Machine-learning estimates, not calculations

C2 Ni5Ge3(100) on I41/amd LuVO4(100) was studied in ML-predicted r2SCAN+rVV10 (remark: this method failed a lab check: work of separation), where its interfacial work of separation equals 1.06 J m-2.
Within ML-predicted r2SCAN+rVV10, Fm-3m Co2MnSi(111) on I4/mcm Ta5Ge3(110) is found to have an interfacial work of separation of 4.63 J m-2.
Within ML-predicted r2SCAN+rVV10, the TiAl3(112)/Fe2O3(01-12) interface (remark: this method failed a lab check: work of separation) is found to have an interfacial work of separation of 2.33 J m-2.
Within ML-predicted r2SCAN+rVV10, the MoP2(111)/NbB2(10-11) interface is found to have an interfacial work of separation of 2.29 J m-2.
the Gd2BiO2(101)/CaH2(001) interface was studied in ML-predicted r2SCAN+rVV10 (remark: this method failed a lab check: work of separation), where its interfacial work of separation equals 0.84 J m-2.
the BaMoO3(100)/LaGa2(10-11) interface was studied in ML-predicted r2SCAN+rVV10, where its interfacial work of separation equals 2.01 J m-2.
Within ML-predicted r2SCAN+rVV10, the CoSn(10-10)/MgAl2Se4(0001) interface (remark: this method failed a lab check: work of separation) is found to have an interfacial work of separation of 0.51 J m-2.
Within ML-predicted r2SCAN+rVV10, the Mo3Si(100)/Gd2BiO2(001) interface is found to have an interfacial work of separation of 2.95 J m-2.
Within ML-predicted r2SCAN+rVV10, the NbGa3(001)/Pt(110) interface is found to have an interfacial work of separation of 4.59 J m-2.
Fddd TiSi2(001) on I4/mmm K2MgH4(001) was studied in ML-predicted r2SCAN+rVV10 (remark: this method failed a lab check: work of separation), where its interfacial work of separation equals 0.75 J m-2.
Zr(0001) on In2O3(0001) (corundum structure) was studied in ML-predicted r2SCAN+rVV10 (remark: this method failed a lab check: a work of adhesion's change between two substrates), where its interfacial work of separation equals 3.21 J m-2.
Within ML-predicted r2SCAN+rVV10, the Y2BiO2(103)/MnPt(101) interface is found to have an interfacial work of separation of 1.78 J m-2.
Within ML-predicted r2SCAN+rVV10, Fd-3m MgCu2(100) on P-6m2 ZrTe(10-11) is found to have an interfacial work of separation of 2.14 J m-2.
the Hf2Si(211)/YB2(10-11) interface was studied in ML-predicted r2SCAN+rVV10, where its interfacial work of separation equals 2.73 J m-2.
the Au(100)/Ba2CaWO6(112) interface was studied in ML-predicted r2SCAN+rVV10 (remark: this method failed a lab check: work of separation), where its interfacial work of separation equals 1.08 J m-2.
the Ti5Si3(0001)/CaUO4(01-12) interface was studied in ML-predicted r2SCAN+rVV10 (remark: this method failed a lab check: work of separation), where its interfacial work of separation equals 2.65 J m-2.
the Ir(111)–tetragonal zirconia-structured ZrO2(001) interface was studied in ML-predicted r2SCAN+rVV10 (remark: this method failed a lab check: a work of adhesion's change between two substrates), where its interfacial work of separation equals 1.44 J m-2.
the Hf(10-11)/WSi2(001) interface was studied in ML-predicted r2SCAN+rVV10, where its interfacial work of separation equals 4.37 J m-2.
Within ML-predicted r2SCAN+rVV10, P-3m1 Nd2O2Se(0001) on P-3m1 MgAl2C2(0001) is found to have an interfacial work of separation of 1.1 J m-2.
Within ML-predicted r2SCAN+rVV10, the ScGe(111)/BaAl2Te4(100) interface (remark: this method failed a lab check: work of separation) is found to have an interfacial work of separation of 0.54 J m-2.
the MoN(10-10)/BaSrTi2O6(110) [perovskite (100)] interface was studied in ML-predicted r2SCAN+rVV10 (remark: this method failed a lab check: work of separation), where its interfacial work of separation equals 2.16 J m-2.
Within ML-predicted r2SCAN+rVV10, the NdGa2(10-12)/ZrSi2(001) interface is found to have an interfacial work of separation of 2.1 J m-2.
the YSe(100)/Ni3Sn4(100) interface was studied in ML-predicted r2SCAN+rVV10, where its interfacial work of separation equals 1.94 J m-2.
Within ML-predicted r2SCAN+rVV10, the Ir(111)–Si-terminated RuSi(111) interface (remark: this method has passed no lab check, and failed one on pairs that react) is found to have an interfacial work of separation of 4.34 J m-2.